Surrogate-model predictions

| formula | space group | case | method | remark | result |
|---|---|---|---|---|---|
| C | Fd-3m | Ti migration by the vacancy mechanism, diamond-cubic, on C's site, paired with a vacancy of C, charge 0 | ML-predicted DFT (r2SCAN) | - | migration barrier 8.77 eV |
| monoclinic hafnium oxide | - | pair made of a bromine atom occupying an oxygen lattice site and the sodium interstitial (Br_O–Na_i) | surrogate hybrid DFT (HSE06) | - | E_bind for (Br_O-Na_i)²⁻ formed from Br_O¹⁻ + Na_i¹⁻ (positive = bound) 0.41 eV |
| hafnon (hafnium silicate) | - | pair made of a lutetium atom occupying a silicon lattice site and the iron interstitial (Lu_Si–Fe_i) | ML-predicted hybrid DFT (HSE06) | - | E_bind for (Lu_Si-Fe_i)¹⁺ formed from Lu_Si¹⁻ + Fe_i²⁺ (positive = bound) 1.33 eV |
| IGZO | P2/m, monoclinic | pair made of a silver atom occupying an indium lattice site and a fluorine atom occupying an oxygen lattice site (Ag_In–F_O), modeled as an ordered alloy | estimated hybrid DFT (HSE06) | shallow levels aren't counted | donor level (1+/0) above Ev 0.37 eV |
| diamond-cubic silicon | - | interstitial chromium (Cr_i) diffusion, charge state +1 | ML-predicted hybrid DFT (HSE06) | - | migration barrier 0.78 eV |
| tungstenite (tungsten disulfide) | P63/mmc, hexagonal | pair made of the copper interstitial and the manganese interstitial (Cu_i–Mn_i) | ML-hybrid DFT (HSE06) | shallow levels aren't counted | triple donor level (3+/2+) below Ec 1.39 eV |
| 2H-molybdenum disulfide | - | pair made of a hafnium atom occupying a molybdenum lattice site and a niobium atom occupying a molybdenum lattice site (Hf_Mo–Nb_Mo) | ML-estimated hybrid DFT (HSE06) | shallow levels aren't counted | double acceptor level (1−/2−) above Ev 0.58 eV |
| 4H-silicon carbide | - | pair made of a titanium atom occupying a carbon lattice site and the hydrogen interstitial (Ti_C–H_i) | estimated hybrid DFT (HSE06) | shallow levels aren't counted | double donor level (2+/1+) below Ec 2.9 eV |
| ZB indium phosphide | - | pair made of a silver atom occupying an indium lattice site and a cadmium atom occupying an indium lattice site (Ag_In–Cd_In) | surrogate hybrid DFT (HSE06) | shallow levels aren't counted | acceptor level (0/1−) above Ev 0.15 eV |
| periclase (magnesium oxide) | - | pair made of a beryllium atom occupying a magnesium lattice site and the carbon interstitial (Be_Mg–C_i) | surrogate hybrid DFT (HSE06) | - | E_bind for (Be_Mg-C_i)²⁻ formed from Be_Mg⁰ + C_i²⁻ (positive = bound) 1.89 eV |
| HfZrO4 | Pc | Li on Hf's site next to Te on O's site, an ordered alloy | ML-estimated hybrid DFT (HSE06) | - | E_bind for neutral defects (positive = bound) 4.58 eV |
| wurtzite gallium nitride | - | pair made of a lanthanum atom occupying a gallium lattice site and the beryllium interstitial (La_Ga–Be_i) | ML-estimated hybrid DFT (HSE06) | - | E_bind for Fermi energy at the conduction band edge (positive = bound) 0.44 eV |
| monoclinic ZrO2 | P21/c | Sc on Zr's site next to interstitial O | surrogate hybrid DFT (HSE06) | shallow levels aren't counted | donor level (1+/0) below Ec 3.93 eV |
| cubic indium oxide | - | pair made of a carbon atom occupying an oxygen lattice site and an oxygen self-interstitial (C_O–O_i) | surrogate hybrid DFT (HSE06) | - | E_bind for neutral defects (positive = bound) 3.83 eV |
| zinc-blende ZnSe | F-43m | Ta on Zn's site next to W on Zn's site | ML-estimated hybrid DFT (HSE06) | - | E_bind for (Ta_Zn-W_Zn)²⁺ formed from Ta_Zn¹⁺ + W_Zn¹⁺ (positive = bound) -0.16 eV |
| α-quartz silica | - | pair made of a magnesium atom occupying a silicon lattice site and the beryllium interstitial (Mg_Si–Be_i) | ML-hybrid DFT (HSE06) | - | E_bind for Fermi energy at the valence band edge (positive = bound) 0.92 eV |
| 2H-tungsten diselenide | - | pair made of a phosphorus atom occupying a selenium lattice site and a silicon atom occupying a selenium lattice site (P_Se–Si_Se) | estimated hybrid DFT (HSE06) | shallow levels aren't counted | double acceptor level (1−/2−) above Ev 1.08 eV |
| hexagonal lanthanum oxide | - | pair made of a tantalum atom occupying a lanthanum lattice site and the fluorine interstitial (Ta_La–F_i) | ML-hybrid DFT (HSE06) | - | E_bind for neutral defects (positive = bound) 3.95 eV |
| β-Ga2O3 | C2/m | Ca on Ga's site next to Mg on Ga's site | estimated hybrid DFT (HSE06) | - | E_bind for neutral defects (positive = bound) 0.55 eV |
| zinc telluride | F-43m, cubic | pair made of a tellurium-on-zinc antisite defect and the sodium interstitial (Te_Zn–Na_i) | ML-estimated hybrid DFT (HSE06) | - | E_bind for (Te_Zn-Na_i)⁰ formed from Te_Zn¹⁻ + Na_i¹⁺ (positive = bound) 0.6 eV |
| cubic scandium oxide | - | pair made of a magnesium atom occupying a scandium lattice site and a tungsten atom occupying a scandium lattice site (Mg_Sc–W_Sc) | ML-predicted hybrid DFT (HSE06) | shallow levels aren't counted | acceptor level (0/1−) above Ev 4.94 eV |
| zincblende Si0.5Ge0.5 | - | pair made of a silver atom occupying a silicon lattice site and a carbon atom occupying a silicon lattice site (Ag_Si–C_Si), modeled as an ordered alloy | ML-estimated hybrid DFT (HSE06) | - | E_bind for (Ag_Si-C_Si)⁰ formed from Ag_Si⁰ + C_Si⁰ (positive = bound) 0.34 eV |
| fluorite-type calcium fluoride | - | interstitial gold (Au_i) diffusion, charge state +1 | estimated hybrid DFT (HSE06) | - | migration barrier 1.31 eV |
| wurtzite zinc oxide | - | pair made of a copper atom occupying a zinc lattice site and a niobium atom occupying a zinc lattice site (Cu_Zn–Nb_Zn) | ML-estimated hybrid DFT (HSE06) | shallow levels aren't counted | double donor level (2+/1+) above Ev 1.94 eV |